Surrogate-model predictions

[estimated r2SCAN+rVV10] cubic TbHg(110)/tetragonal Cu2HgSiTe4(110) (remark: this method failed a lab check: work of separation): interfacial work of separation = 1.77 J m-2
[estimated r2SCAN+rVV10] α-ThSiO4(110)/scheelite-type ZrGeO4(001): interfacial work of separation = 1.46 J m-2
[estimated r2SCAN+rVV10] orthorhombic IrGe(011)/monoclinic ZrSe3(001) (remark: this method failed a lab check: work of separation): interfacial work of separation = 0.75 J m-2
[estimated r2SCAN+rVV10] Ag(111)/zircon-structured YPO4(100) interface (remark: this method failed a lab check: a work of adhesion's change between two substrates): interfacial work of separation = 0.66 J m-2
[estimated r2SCAN+rVV10] trigonal SiTe2(01-11)/L12 VIr3(100): interfacial work of separation = 3.64 J m-2
[estimated r2SCAN+rVV10] fcc Pd(110)/orthorhombic BaBr2(100) (remark: this method failed a lab check: work of separation): interfacial work of separation = 0.8 J m-2
[estimated r2SCAN+rVV10] P63/mmc BaAgP(10-10) on Fd-3m C(100): interfacial work of separation = 1.53 J m-2
[estimated r2SCAN+rVV10] Im-3m Li(110) on P4132 Mo3Al2C(110): interfacial work of separation = 2.52 J m-2
[estimated r2SCAN+rVV10] orthorhombic Ru5Si3(110)/hexagonal YGa2(10-11): interfacial work of separation = 3.52 J m-2
[estimated r2SCAN+rVV10] B2 YAg(100)/orthorhombic K2PtS2(001) (remark: this method failed a lab check: work of separation): interfacial work of separation = 0.78 J m-2
[estimated r2SCAN+rVV10] cubic YB6(111)/tetragonal PdHg(101): interfacial work of separation = 1.95 J m-2
[estimated r2SCAN+rVV10] A15 Nb3Te(111)/fcc Ni(111): interfacial work of separation = 3.69 J m-2
[estimated r2SCAN+rVV10] cubic Lu2Ti2O7(100)/orthorhombic antiperovskite Sr3SiO(010): interfacial work of separation = 2.26 J m-2
[estimated r2SCAN+rVV10] cubic RbGeI3(100)/cubic SrS(100): interfacial work of separation = 0.33 J m-2
[estimated r2SCAN+rVV10] Fm-3m Ir(110) on Fm-3m Ca(100): interfacial work of separation = 3.65 J m-2
[estimated r2SCAN+rVV10] orthorhombic CaTi2O4(001)/hexagonal VB2(10-11): interfacial work of separation = 1.94 J m-2
[estimated r2SCAN+rVV10] orthorhombic ScSi(010)/cubic TbNiSb(110) (remark: this method failed a lab check: work of separation): interfacial work of separation = 2.08 J m-2
[estimated r2SCAN+rVV10] P-AuBr(001)/layered antiperovskite Na4OI2(001): interfacial work of separation = 0.18 J m-2
[estimated r2SCAN+rVV10] Im-3m Mo(111) on Pnma CaTiO3(010) (remark: this method failed a lab check: work of separation): interfacial work of separation = 2.41 J m-2
[estimated r2SCAN+rVV10] Pm-3m TiRe(110) on P63/mmc Na3As(10-10) (remark: this method failed a lab check: work of separation): interfacial work of separation = 1.41 J m-2
[estimated r2SCAN+rVV10] cubic MgAu(100)/orthorhombic Ru5Si3(010): interfacial work of separation = 2.78 J m-2
[estimated r2SCAN+rVV10] R-3m GaGeTe(0001) on F-43m GaAs(111)A: interfacial work of separation = 0.37 J m-2
[estimated r2SCAN+rVV10] fcc Pd(111)/hexagonal V2AlC(0001): interfacial work of separation = 5.44 J m-2
[estimated r2SCAN+rVV10] cubic LaSe(100)/hexagonal AlB2(10-12): interfacial work of separation = 1.99 J m-2